Q: What does ML-r2SCAN give for BaSn4(VO4)6 (space group #148)?
A: The effective mass of a hole (m*h) is 13.1 m_0.

Q: What does ML-r2SCAN give for FrK2As (space group P63cm)?
A: The effective mass of a hole (m*h) is 2.86 m_0.

Task: estimate the ML-r²SCAN+rVV10 result for B12H12O6P2Pb (space group C2/c).
Answer: effective mass of a hole (m*h) 3.3 m_0

Q: What does ML-r²SCAN+rVV10 give for Mg3(PtO3)2Br2 (space group #12)?
A: The effective mass of a hole (m*h) is 2.04 m_0.

Task: estimate the ML-r2SCAN result for LaY2GaO6 (space group Ibca).
Answer: effective mass of a hole (m*h) 3.5 m_0

Task: estimate the ML-r²SCAN+rVV10 result for K2ZnSXeBr4 (space group #2).
Answer: effective mass of a hole (m*h) 4.1 m_0

Q: What does ML-r²SCAN+U give for SrLaTaVO6 (space group #7)?
A: The effective mass of a hole (m*h) is 7.6 m_0.

Q: What does ML-r²SCAN+rVV10 give for CsRu(CN)3 (space group Fm-3m)?
A: The effective mass of a hole (m*h) is 1.23 m_0.

Q: What does ML-r²SCAN+rVV10 give for Cs2CaTe2 (space group #72)?
A: The effective mass of a hole (m*h) is 2.32 m_0.

Task: estimate the ML-HSE06 result for Ba2Pu15O32 (space group R-3).
Answer: effective mass of a hole (m*h) 9.4 m_0

Q: What does ML-r²SCAN+rVV10 give for NH4ScF4 (space group #62)?
A: The effective mass of a hole (m*h) is 10.0 m_0.

Task: estimate the ML-HSE06 with spin-orbit coupling where it matters, averaged at 300 K, over all directions result for AgLiHgSiS4 (space group #82).
Answer: average hole effective mass (HSE06) 1.37 m_0

Task: estimate the ML-r2SCAN result for Nb2NiOsSn2 (space group I-42d).
Answer: effective mass of a hole (m*h) 0.91 m_0

Q: What does ML-r²SCAN+rVV10 give for Ge18H14Cl2O4 (space group #2)?
A: The effective mass of a hole (m*h) is 1.03 m_0.

Q: What does ML-r²SCAN+rVV10 give for GaFeSn2O5 (space group #111)?
A: The effective mass of a hole (m*h) is 1.56 m_0.

Task: estimate the ML-r²SCAN+rVV10 result for C24Li12F4O8S8 (space group C2/m).
Answer: effective mass of a hole (m*h) 2.55 m_0

Task: estimate the ML-r²SCAN+rVV10 result for Li3Ac2BiS6 (space group #12).
Answer: effective mass of a hole (m*h) 1.14 m_0

Task: estimate the ML-r²SCAN+rVV10 result for Cs3NaMnInAs3 (space group #4).
Answer: effective mass of a hole (m*h) 3.7 m_0

Q: What does ML-r²SCAN+U give for Li5CrI4Cl4 (space group #65)?
A: The effective mass of a hole (m*h) is 1.29 m_0.

Q: What does ML-r2SCAN give for Ca6La9Pu2Ge3N9O12 (space group #4)?
A: The effective mass of a hole (m*h) is 7.5 m_0.

Task: estimate the ML-r2SCAN result for Na6UMo4O18 (space group #2).
Answer: effective mass of a hole (m*h) 17.8 m_0

Task: estimate the ML-r2SCAN result for Na3Nb3MoO12 (space group #148).
Answer: effective mass of a hole (m*h) 6.4 m_0

Q: What does ML-r²SCAN+rVV10 give for CsSnBrI2 (space group #4)?
A: The effective mass of a hole (m*h) is 0.165 m_0.

Q: What does ML-r²SCAN+rVV10 give for Be10H8VCl4Si2 (space group #14)?
A: The effective mass of a hole (m*h) is 5.7 m_0.